Estimates for ideal, clean interfaces

| compound | functional | remark | result |
|---|---|---|---|
| I$\bar{4}$2m Cu$_2$ZnGeSe$_4$(001)/R$\bar{3}$c AlF$_3$(01$\bar{1}$2) interface | ML-r2SCAN+rVV10 | - | work of separation (WoS) 0.21 J m⁻² |
| Pa$\bar{3}$ MgSe$_2$(110)/P$\bar{4}$m2 CdZnTe$_2$(100) [zincblende (110)] interface | ML-r2SCAN+rVV10 | - | work of separation (WoS) 0.83 J m⁻² |
| P6/mmm YB$_2$(10$\bar{1}$0)/P$\bar{3}$m1 Sb$_2$Te(0001) interface | ML-r2SCAN+rVV10 | - | work of separation (WoS) 2.03 J m⁻² |
| Pm$\bar{3}$m TiIr$_3$(110)/Pmc2$_1$ InGaN$_2$(100) [wurtzite (11-20)] interface | ML-r2SCAN+rVV10 | this method failed a lab check: work of separation | work of separation (WoS) 2.71 J m⁻² |
| Pm$\bar{3}$m LaB$_6$(111)/Pmmn Cu$_3$Ge(100) interface | ML-r2SCAN+rVV10 | - | work of separation (WoS) 1.69 J m⁻² |
| I4$_1$/amd Sn(110)/Pnma Sb$_2$Se$_3$(100) interface | ML-r2SCAN+rVV10 | this method failed a lab check: work of separation | work of separation (WoS) 0.38 J m⁻² |
| K(110)/rutile-type IrO$_2$(110) interface | ML-r2SCAN+rVV10 | this method has passed no lab check, and failed one on pairs that react | interfacial cleavage energy 1.7 J m⁻² |
| R$\bar{3}$m NaInSe$_2$(10$\bar{1}$1)/P4/nmm LaCuOS(001) interface | ML-r2SCAN+rVV10 | - | work of separation (WoS) 0.96 J m⁻² |
| I4/mcm Pt$_3$Ge(211)/Pmc2$_1$ AlInN$_2$(010) [wurtzite (10-10)] interface | ML-r2SCAN+rVV10 | this method failed a lab check: work of separation | work of separation (WoS) 2.62 J m⁻² |
| Fm$\bar{3}$m Cu(111)/Pm$\bar{3}$m RuAl(110) interface | ML-r2SCAN+rVV10 | - | work of separation (WoS) 3.7 J m⁻² |
| I$\bar{4}$2m Cu$_2$WS$_4$(001)/Fm$\bar{3}$m LiF(100) interface | ML-r2SCAN+rVV10 | - | work of separation (WoS) 0.2 J m⁻² |
| C2/c BiVO$_4$(110)/I4$_1$/a CaWO$_4$(101) interface | ML-r2SCAN+rVV10 | - | work of separation (WoS) 1.45 J m⁻² |